Estimates, from a fitted model

Table. ML-estimated static dielectric constant.
TiCr2Ni2O7 is 13.3
Ba2NbIn0.92Sc0.08La0.036O6.05 is 32.0
PbZr0.23Ti0.77O3 is 142
SrH2SO5 is 8.1
Te0.94S0.06 is 40.5
Sr2LaSbO6 is 17.8
Ca3V4Ga2O16 is 11.6
HfPbSe3 is 44.0
Li6Mn2Pd3O13 is 12.6
K2ScCu2Sb2As is 15.2
MnPHO4 is 7.9
C2HO2I3 is 5.1
NO3 is 3.72
BaN3O3F5 is 5.1
Sr0.4Ca1.6MgGe2O7 is 11.7
Ba2LiFeO4 (P4/mmm) is 15.7
Sr4SbAsO is 23.5
TlNC is 11.5
Al2.26Cu0.61S0.2O3.8 (Fd-3m, no. 227) is 8.9
YbGdO3 is 20.8
Ca4LuB3O10 is 10.2
CoH2SBr2 is 5.8
La5Y3O12 is 18.9
Pb0.7Zn0.3O is 20.0
Ba5V2Ta2O15 (P-3m1, no. 164) is 19.6
MgMo0.97W0.03H2O5 is 6.1
Na3SnF5 is 7.8
InPrSe3 is 20.7
Al2Se2O is 7.3
Ce1.14Mn6.86O12 is 18.3
Ag0.4Ba0.6BiO3 is 26.0
Sr2CuSO6 is 9.8